crystal & symmetry & system & functional & remark & result \\
\hline
In2(CN2)3 & P63/mcm & - & ML-HSE06 & - & estimated VBM–CBM gap 3.07 eV \\
MgCdS2 & Amm2 & (010) surface, from the bulk band edges & ML-r2SCAN+rVV10 & - & valence band maximum below the vacuum level 6.46 eV \\
a-Al32.4Mg14.6O32.9N20.2 & - & - & ML-r²SCAN & a learned potential made the glass & E_form -2.26 eV per atom \\
ZnTiO3 & P21/c & - & ML-r2SCAN+U & - & electron band mass 3.4 mₑ \\